| crystal | space group | method | estimated band gap [eV] |
|---|---|---|---|
| GaAsTe2 | R-3m | ML-HSE06 | 0.00 |
| Cs4Zn6S5 | P31m | ML-HSE06 | 1.69 |
| monoclinic titanium(III) oxyfluoride (TiOF) | #14 | ML-HSE06 | 1.72 |
| hexagonal SrFe4O7 | #176 | ML-HSE06 | 3.43 |
| monoclinic HfV6Rh | #6 | ML-HSE06 | 0.00 |
| triclinic Ge14H11NO2 | #2 | ML-HSE06 | 1.59 |
| Rb6Re3SeI13 | R-3c | ML-HSE06 | 2.10 |
| triclinic InCuAsP2O10 | #1 | ML-G0W0 with spin-orbit coupling | 3.65 |
| CaMg3GaAg6F21 | I4mm | ML-HSE06 | 0.07 |
| orthorhombic magnesium indate (MgIn2O4) | #62 | ML-G0W0@HSE06 with spin-orbit coupling | 4.02 |
| ZnGa2TiO6 | C2/m | ML-HSE06 | 4.21 |
| tetragonal KHgSbTe4S5 | #109 | ML-HSE06 | 1.49 |
| cubic tricalcium diphosphide (Ca3P2) | #206 | ML-HSE06 | 2.38 |
| orthorhombic Gd4Zr3Te6Se6 | #43 | ML-GW (G0W0@HSE06) | 1.47 |
| monoclinic TlKIn2Br4 | #10 | ML-HSE06 | 2.31 |
| Na2LiAlH6 | P-3m1 | ML-HSE06 | 3.62 |
| hexagonal Zr3Nb9Ni8C4 | #191 | ML-HSE06 | 0.00 |
| BiCu3O4 | P1 | ML-HSE06 | 1.55 |
| orthorhombic CsZnScS3 | #63 | ML-HSE06 | 3.19 |
| monoclinic Ca2Cr4Al3N3 | #15 | ML-HSE06 | 0.00 |
| monoclinic RbLaTi2O6 | #15 | ML-HSE06 | 5.65 |
| cubic Cs15Rb5O8 | #216 | ML-HSE06 | 0.00 |
| orthorhombic Y2Zn2Se5 | #74 | ML-HSE06 | 1.54 |
| monoclinic SrPtSiO5 | #15 | ML-HSE06 | 1.82 |